# Surrogate-model predictions

Task: estimate the ML-r2SCAN+rVV10 result for Tl3MnIn3Br8 in #166.
Answer: estimated energy gap 1.83 eV

Q: What does ML-r2SCAN+rVV10 give for amorphous Hf53La19Zr16Si12 oxide (remark: a learned potential made the glass)?
A: The mass density (ρ) is 7.36 g cm⁻³.

Q: What does ML-r2SCAN with hybrid band edges give for Si0.7Nb0.3O2.15/4H-SiC (remark: a learned potential made the glass; this method failed a lab check)?
A: The conduction-edge offset (Si0.7Nb0.3O2.15 relative to 4H-SiC) is 1.00 eV.

Q: What does ML-r²SCAN give for NiInGaBi in #160?
A: The estimated energy gap is 0.00 eV.

Task: estimate the ML-r²SCAN result for amorphous Zr61Hf32La7 oxide (remark: a learned potential made the glass).
Answer: dielectric constant κ (static) 22.6

Task: estimate the ML-r2SCAN+rVV10 result for TlAlW2O8 in #164.
Answer: E_form -2.39 eV atom⁻¹

Q: What does ML-r2SCAN+rVV10 give for tetragonal VNi3(112) on top of cubic BaSnO3(100) (remark: this method failed a lab check)?
A: The work of separation per unit area is 2.55 J/m^2.

Task: estimate the ML-r²SCAN result for ordered GeTe1.5Se3.5Ir2 in #2.
Answer: ion-clamped dielectric constant (r²SCAN) 15.0

Q: What does ML-r2SCAN+rVV10 give for Ge32Si14Ga28Te26 glass (remark: a learned potential made the glass)?
A: The ΔEf is 0.00 eV atom⁻¹.

Q: What does ML-r²SCAN give for Ho2Pt7P3 in #191?
A: The E_form is -0.97 eV atom⁻¹.

Task: estimate the ML-r2SCAN+rVV10 result for the Na2Sm2MnGe2S10 (221) surface in #9 (remark: 4f levels left out).
Answer: ionization energy 5.62 eV

Q: What does ML-r²SCAN give for the (211) surface of BiNbO4 in Aea2?
A: The surface formation energy is 0.81 J/m^2.

Q: What does ML-r2SCAN with HSE06 band edges give for RhIn on GaAs(110) (remark: this method failed a lab check)?
A: The n-type SBH is 0.71 eV.

Q: What does ML-r2SCAN with HSE06's shift give for 77TiO2-23ZrO2 glass (mol%) (remark: a learned potential made the glass; this method failed a lab check)?
A: The estimated optical band gap Eg from the Tauc plot is 4.08 eV.

Q: What does ML-r²SCAN give for Co4Si2Ge3O16 in #63?
A: The average linear thermal expansion coefficient at room temperature is 4.6 ×10⁻⁶ K⁻¹.

Q: What does ML-r²SCAN give for a Ti3Y/HfO2 gate stack (remark: a learned potential made the glass)?
A: The unrelaxed W_sep is 3.95 J/m^2.

Task: estimate the ML-r²SCAN result for Zn2Sn3O8 in #12.
Answer: effective hole mass 2.78 mₑ

Q: What does ML-r2SCAN+rVV10 give for tetragonal Ba2ZnN2(101) on top of hexagonal CdS(10-10) (remark: this method failed a lab check)?
A: The work of separation per unit area is 1.04 J/m^2.

Q: What does ML-GGA-PBEsol give for hafnium lead carbide (Hf2PbC) in #194?
A: The bulk resistivity at room temperature is 14.7 μΩ cm.

Task: estimate the ML-r²SCAN result for Ca2Zn4InGe3 in #2.
Answer: bulk modulus K 62 GPa

Task: estimate the ML-LDA result for the Cu4Au5Zn (111) surface in #123.
Answer: workfunction 5.15 eV

Q: What does ML-r²SCAN give for an amorphous SiO2/HfO2 stack with an oxide layer whose cations are 75% niobium and 25% zirconium (remark: a learned potential made the glass; this method failed a lab check; the HfO2 is largely crystalline)?
A: The threshold-voltage change (ΔVTH) is -0.163 V.

Task: estimate the ML-r2SCAN and r2SCAN+rVV10 result for Pd3As2Se6S2 in #164.
Answer: static relative permittivity 10.3

Q: What does an ML model of a dielectric-dependent hybrid+SOC give for the AgNbO3/LaAl0.5In0.5O3 heterojunction, strained to AgNbO3 (001) (remark: this method failed a lab check)?
A: The valence band offset (AgNbO3 relative to LaAl0.5In0.5O3) is 0.99 eV.